Y3Ga3FeSi4Rh3 [P2/m], (001) surface by an ML model of the study of adsorption in HSE06+D4 (starting from r2SCAN's structures) -> E<sub>ads</sub>(H) from HSE06+D4 -0.6 eV
Ga3 Pt4 Sc1 (10-11) [No. 146] by ML-RPBE -> RPBE adsorption energy of OH -0.6 eV
Ge1 Mo6 Os1 (1 1 1) [No. 200] by ML-r²SCAN -> E<sub>ads</sub>(S) from r2SCAN -3.1 eV
Mo2As3P [Cm], (100) surface by ML-RPBE -> E<sub>ads</sub>(C) from RPBE 3.1 eV
Hf6 In1 N4 (11-20) [No. 166] by ML-r²SCAN -> E<sub>ads</sub>(F) from r2SCAN -3.1 eV
Gd1 La1 O7 Zr2 (1 1 3) [No. 36] by ML-RPBE -> E<sub>ads</sub>(H) from RPBE 0.6 eV
Co21 Ge6 V2 (1 1 0) [No. 225] by ML-r²SCAN -> r2SCAN-calculated adsorption energy E<sub>ads</sub> for H<sub>2</sub>O -0.8 eV
Ge1 Ni2 Sb1 (0 0 1) [No. 1] by ML-RPBE -> E<sub>ads</sub>(C) from RPBE 3.5 eV